Estimated by a model fitted to DFT

| Compound | Space group | Case | Theory | Result |
|---|---|---|---|---|
| monoclinic HfO2 | - | Ca on Hf's site next to Ca on Hf's site | ML-predicted HSE06 | charge-conserving binding energy for Ca_Hf(-1) + Ca_Hf(0) → Ca_Hf–Ca_Hf(-1) 1.07 eV |
| 4H-SiC | - | nearest-neighbour pair of the F-on-C substitution and In on the Si sublattice | ML-HSE06 | binding energy (positive if they attract) (F_C(+1) + In_Si(-1) → F_C–In_Si(0)) 1.76 eV |
| β-Ga2O3 | - | Mg-on-Ga substitution immediately neighbouring a single P atom replacing O | ML-predicted HSE06 | binding energy (positive if they attract) (between neutral defects) 2.01 eV |
| quartz (SiO2) | P3221 | Te in place of one O atom paired with a F interstitial | surrogate HSE06 | energy gain upon Te_O(0) + F_i(-1) → Te_O–F_i(-1) 0.92 eV |
| alpha-GaN | - | 1NN complex of Fe on the Ga sublattice with a single Y atom replacing Ga | ML-estimated HSE06 | binding energy at E_F = mid-gap 0.07 eV |
| wurtzite AlN | P63mc | C on N's site next to interstitial N | estimated HSE06 | binding energy (positive if they attract) (C_N(-1) + N_i(-3) → C_N–N_i(-4)) -1.2 eV |
| alpha-Al2O3 | - | Si substituting for Al beside Be at an Al site | surrogate HSE06 | defect-pair binding energy for Be_Al(0) + Si_Al(+1) → Be_Al–Si_Al(+1) 0.24 eV |
| monoclinic ZrO2 | P21/c | extra K atom between lattice sites immediately neighbouring a single Nb atom replacing Zr | ML-HSE06 | energy lowering upon pairing, Nb_Zr(0) + K_i(+1) → Nb_Zr–K_i(+1) 0.18 eV |
| Hf0.5Zr0.5O2 in hafnia's polar orthorhombic form, with Hf and Zr in alternate (001) planes | - | Cr_i defect and a single Zr atom replacing O on neighbouring sites | ML-HSE06 | binding energy of the +3 complex 1.02 eV |
| h-BN | P63/mmc | empty B lattice site paired with the Cu_B substitutional defect at nearest-neighbour distance | ML-predicted HSE06 | energy lowering upon pairing, Cu_B(-1) + v_B(0) → Cu_B–v_B(-1) 2.91 eV |
| diamond cubic Si | Fd-3m | Pd on the Si site next to a Li_i interstitial | ML-predicted HSE06 | binding energy when E_F lies at mid-gap 0.4 eV |
| zinc-blende GaAs | - | Si on As's site next to interstitial Co | surrogate HSE06 | binding energy associated with Si_As(-1) + Co_i(+1) → Si_As–Co_i(0) 0.48 eV |